Note: every value here is a machine-learned estimate of the named method's result; none was calculated or measured. Some random noise has been added.

Turning to a film of Sn(100) on LaGaO3(120) with 6.8 atoms/nm² of Cr at the interface (remark: this method failed a lab check: a work of adhesion's change between two substrates), the ML-predicted r2SCAN+rVV10 relaxed work of adhesion amounts to 1.2 J m⁻².
The ML-predicted r2SCAN+rVV10 data give the relaxed separation energy per unit area for a film of Ru(0001) on O-terminated PdCoO2(0001) with 4.2 atoms of C per square nanometre at the interface (remark: this method has passed no lab check, and failed one on pairs that react) as 3.4 J m⁻².
For reference, the ML-predicted r2SCAN+rVV10 work of adhesion (energy per area to part the interface into relaxed surfaces, leaving the impurity where the energy is lower) for the In(101)/ZrC(001) boundary decorated with 13.6 atoms of Cl per square nanometre (remark: this method has passed no lab check, and failed one on pairs that react) is about 1.09 J m⁻².
We consider RuAl(110) on W-terminated WC(0001) with N at 4.1 atoms per nm² trapped beneath the film (remark: this method has passed no lab check, and failed one on pairs that react), for which the ML-predicted r2SCAN+rVV10 relaxed work of adhesion is 3.8 J m⁻².
For an overlayer of Rh(111) on ThO2(111) with 11.1 atoms/nm² of N at the buried interface (remark: not checked against measurements), the interfacial work of separation expected from ML-predicted r2SCAN is 0.6 J m⁻².
In the ML-predicted r2SCAN+rVV10 description of the In(101)/Al-terminated Ta2AlC(0001) boundary decorated with 8.2 atoms/nm² of H (remark: this method has passed no lab check, and failed one on pairs that react), the relaxed film-substrate work of separation is 1.29 J m⁻².
For reference, the ML-predicted r2SCAN+rVV10 relaxed work of adhesion for an overlayer of Rh(001) on corundum-type Ga2O3(11-20) with a sheet density of 6.5e14 B atoms per cm² at the buried interface (remark: this method failed a lab check: a work of adhesion's change between two substrates) is 1.88 J m⁻².
The ML-predicted r2SCAN result for the work of adhesion (energy per area to part the interface into relaxed surfaces, leaving the impurity where the energy is lower) of an overlayer of RuAl(110) on Hf-terminated SrHfO3(101) with N at an areal density of 10.5 nm^-2 at the buried interface (remark: not checked against measurements) is about 1.05 J m⁻².
Here the work of adhesion (energy per area to part the interface into relaxed surfaces, leaving the impurity where the energy is lower) for Pt(111) in contact with SnO2(101) across an interface containing an amount of O equivalent to 0.24 ML (remark: not checked against measurements) is given by ML-predicted r2SCAN as 0.75 J m⁻².
Going by ML-predicted r2SCAN+rVV10, the relaxed work of separation (cost per unit area of detaching the film, with the impurity on the more favourable face) for the CuAu(101)/WO3(001) interface with 4.6 atoms/nm² of C (remark: this method failed a lab check: a work of adhesion's change between two substrates) should be about 0.3 J m⁻².
Turning to a film of W(110) on S-terminated Ti2SC(0001) with 1.0e15 atoms/cm² of C at the interface (remark: this method has passed no lab check, and failed one on pairs that react), the ML-predicted r2SCAN+rVV10 work of separation (relaxed separated slabs minus the joined interface, per unit area, with the impurity on its preferred side) amounts to 1.2 J m⁻².
If ML-predicted r2SCAN is used for an interface holding S at a dose of 5.9e14 cm^-2 between Bi(0001) and MoO2(-101) (remark: not checked against measurements), the resulting relaxed separation work is 0.02 J m⁻².
Based on ML-predicted r2SCAN, the separation energy per unit area (after relaxation, impurity kept on the side that minimizes the energy) for the Sn(100)/B-terminated ZrB2(0001) boundary decorated with an amount of Mg equivalent to 1/2 ML (remark: not checked against measurements) is estimated at 0.9 J m⁻².
Entry for Sb(0001) on Pd2Si(11-21) with P at 3.8 atoms per nm² trapped beneath the film (remark: not checked against measurements): ML-predicted r2SCAN work of separation (relaxed separated slabs minus the joined interface, per unit area, with the impurity on its preferred side) = 0.1 J m⁻².
The ML-predicted r2SCAN+rVV10 relaxed separation work (lower of the values for leaving the impurity on the film or on the substrate) for the Ta(110)/Ti-terminated Ti5Si3(0001) interface with 12.5 atoms/nm² of B (remark: this method has passed no lab check, and failed one on pairs that react) is about 5.46 J m⁻².
At the ML-predicted r2SCAN+rVV10 level, the film-substrate work of separation (including relaxation, with the impurity remaining on the surface where it is more stable) for an interface holding 8.1e14 atoms/cm² of B between Cu(111) and B-terminated TaB2(0001) (remark: this method has passed no lab check, and failed one on pairs that react) is 2.1 J m⁻².
What does ML-predicted r2SCAN give for the work of separation after relaxation of Ni(111) on LaInO3(100) with 6.4 atoms/nm² of C where the two meet (remark: not checked against measurements)? 1.2 J m⁻².
The impurity-modified work of separation for C-terminated W2C(110) covered first with 6.7 atoms of Cl per square nanometre and then with Ru(0001) (remark: this method has passed no lab check, and failed one on pairs that react), according to ML-predicted r2SCAN+rVV10, is 0.7 J m⁻².
